Machine-learning estimates:

With ML-r2SCAN+rVV10 with HSE06 band edges, we obtain for Ni on Mg's site in BaMg5Bi4 (space group P-3m1) (remark: further charges may be stable) a (0/+) thermodynamic transition level above the valence band edge of 0.0 eV.
With ML-hybrid DFT (HSE06), we obtain for the O_i defect in ordered Sn0.5Si0.5O2 (space group I4_1/amd) (remark: further charges may be stable) a (0/+) thermodynamic transition level above the valence band edge of 1.2 eV.